Q: What does ML-DFT-r2SCAN give for Hf6Al17Zn5Au13 (Pm-3m)?
A: The permittivity at 633 nm (ε2) is 19.7.

Q: What does ML-DFT-r2SCAN give for ordered Sr1.5Ca0.5Au3Zr2 (R-3m)?
A: The permittivity at 633 nm (ε2) is 14.5.

Task: estimate the ML-DFT-r2SCAN result for VGeSb (P4/nmm).
Answer: permittivity at 633 nm (ε2) 24.6

Task: estimate the ML-DFT-r2SCAN result for LaCoAsO (P4/nmm).
Answer: permittivity at 633 nm (ε2) 9.6

Task: estimate the ML-DFT-r2SCAN result for SrAgAlSn2 (I-4m2).
Answer: permittivity at 633 nm (ε2) 23.4

Task: estimate the ML-r²SCAN+rVV10 result for Ba2PdCo3Bi4 (P-4m2).
Answer: permittivity at 633 nm (ε2) 12.8

Q: What does ML-DFT-r2SCAN give for TaIn2HfO8 (Cmmm)?
A: The permittivity at 633 nm (ε2) is 0.7.

Task: estimate the ML-DFT-r2SCAN result for Zn4Pt5Ga (P4/mmm).
Answer: permittivity at 633 nm (ε2) 13.3

Task: estimate the ML-DFT-r2SCAN result for CaIr3P2 (C2/m).
Answer: permittivity at 633 nm (ε2) 18.7

Task: estimate the ML-DFT-r2SCAN result for FeCo2Cu3 (P4/mmm).
Answer: permittivity at 633 nm (ε2) 18.9

Q: What does ML-DFT-r2SCAN give for PdRuAl2 (P4/mmm)?
A: The permittivity at 633 nm (ε2) is 16.1.

Q: What does ML-DFT-r2SCAN give for TiNbFe (Pnma)?
A: The permittivity at 633 nm (ε2) is 30.6.

Task: estimate the ML-DFT-r2SCAN result for Y2ZrNpScGa2 (I-4).
Answer: permittivity at 633 nm (ε2) 19.6

Task: estimate the ML-DFT-r2SCAN result for Ni2InGe2 (Pmmn).
Answer: permittivity at 633 nm (ε2) 25.3

Q: What does ML-DFT-r2SCAN give for BaSc11Ca (C2/m)?
A: The permittivity at 633 nm (ε2) is 14.4.

Q: What does ML-DFT-r2SCAN give for Mg4NiCu (P4/mcc)?
A: The permittivity at 633 nm (ε2) is 15.9.

Task: estimate the ML-DFT-r2SCAN result for Ba3Rh2Mn4 (C2/m).
Answer: permittivity at 633 nm (ε2) 14.6

Task: estimate the ML-DFT-r2SCAN result for Mg2ZnCu4Si4Sn (R3).
Answer: permittivity at 633 nm (ε2) 22.8

Q: What does ML-DFT-r2SCAN give for Ca3PdPt8 (R3m)?
A: The permittivity at 633 nm (ε2) is 20.3.

Q: What does ML-DFT-r2SCAN give for HgVO2 (I-42d)?
A: The permittivity at 633 nm (ε2) is 3.0.

Q: What does ML-DFT-r2SCAN give for Sr3Ni2Sn7 (Cmmm)?
A: The permittivity at 633 nm (ε2) is 15.8.

Task: estimate the ML-DFT-r2SCAN result for Ca2PdZnSi (P21/m).
Answer: permittivity at 633 nm (ε2) 17.5

Task: estimate the ML-DFT-r2SCAN result for ScMg3Ni4 (P4/mmm).
Answer: permittivity at 633 nm (ε2) 12.0

Task: estimate the ML-DFT-r2SCAN result for Nb2CoGa3 (P63/mmc).
Answer: permittivity at 633 nm (ε2) 21.6